Estimates for ideal, clean interfaces

Fd-3m Mg2GeO4(111) on Cmcm CsCuO(110) by ML-r²SCAN+rVV10 => work of separation 0.84 J/m²
δ-Ni2Si(100)/orthorhombic BiVO4(010) stack by ML-r²SCAN+rVV10 (remark: this method failed a lab check: work of separation) => work of separation 1.42 J/m²
Hf(0001)/Mo2N(101) by ML-r²SCAN+rVV10 (remark: this method has passed no lab check, and failed one on pairs that react) => work of separation 4.8 J/m²
Cmc21 SrBi2Ta2O9(100) on P4/nmm SrTiN2(001) by ML-r²SCAN+rVV10 => work of separation 1.47 J/m²
fcc Al(111)/layered LiNbO2(0001) stack by ML-r²SCAN+rVV10 (remark: this method failed a lab check: work of separation) => work of separation 0.67 J/m²
Ag(001)/N-terminated Ta2N(0001) by ML-r²SCAN+rVV10 (remark: this method has passed no lab check, and failed one on pairs that react) => work of separation 1.38 J/m²
Fm-3m NdTe(100) on Fm-3m KI(100) by ML-r²SCAN+rVV10 (remark: this method failed a lab check: work of separation) => work of separation 0.24 J/m²
cubic Pd3Sn(111)/cubic SrMg(111) stack by ML-r²SCAN+rVV10 => work of separation 2.37 J/m²
cubic Mo3Si(110)/orthorhombic Ag2SO4(011) stack by ML-r²SCAN+rVV10 (remark: this method failed a lab check: work of separation) => work of separation 2.57 J/m²
P63/mmc Nb2GaC(0001) on Pbam Ru5Si3(110) by ML-r²SCAN+rVV10 => work of separation 5.34 J/m²
cubic CoAl(100)/hexagonal SrPd5(0001) stack by ML-r²SCAN+rVV10 => work of separation 4.98 J/m²
Fd-3m SrPd2(110) on Pnma LaRhO3(001) by ML-r²SCAN+rVV10 (remark: this method failed a lab check: work of separation) => work of separation 2.25 J/m²
tetragonal Mn2Au(110)/tetragonal CdAs2(100) stack by ML-r²SCAN+rVV10 (remark: this method failed a lab check: work of separation) => work of separation 1.43 J/m²
Fm-3m Ag(110) on Fddd Ag2SO4(011) by ML-r²SCAN+rVV10 (remark: this method failed a lab check: work of separation) => work of separation 1.42 J/m²
tetragonal ZrSiS(001)/cubic FeRh(100) stack by ML-r²SCAN+rVV10 => work of separation 2.1 J/m²
orthorhombic BaAu2P4(001)/orthorhombic RuSb2(110) stack by ML-r²SCAN+rVV10 => work of separation 1.28 J/m²
fcc Ag(100)/tetragonal Ba2ZrO4(001) stack by ML-r²SCAN+rVV10 (remark: this method failed a lab check: work of separation) => work of separation 0.73 J/m²
Fd-3m YNi2(110) on P3121 AlAsO4(10-12) by ML-r²SCAN+rVV10 (remark: this method failed a lab check: work of separation) => work of separation 3.42 J/m²
Be(0001) on ZrO2(101) (tetragonal zirconia structure) by ML-r²SCAN+rVV10 (remark: this method failed a lab check: a work of adhesion's change between two substrates) => work of separation 1.36 J/m²
hexagonal Nb2AlC(0001)/orthorhombic perovskite NaMgF3(010) stack by ML-r²SCAN+rVV10 (remark: this method failed a lab check: work of separation) => work of separation 0.97 J/m²
wurtzite CuI(11-20)/chalcopyrite CuAlTe2(110) stack by ML-r²SCAN+rVV10 => work of separation 0.19 J/m²
hexagonal MgTe(10-10)/rhombohedral RbLuO2(10-14) stack by ML-r²SCAN+rVV10 => work of separation 0.89 J/m²
Fm-3m Cu(100) on Fm-3m Cs2TeBr6(111) by ML-r²SCAN+rVV10 (remark: this method failed a lab check: work of separation) => work of separation 0.76 J/m²
fcc Cu(111)/tetragonal PdHg(101) stack by ML-r²SCAN+rVV10 => work of separation 2.62 J/m²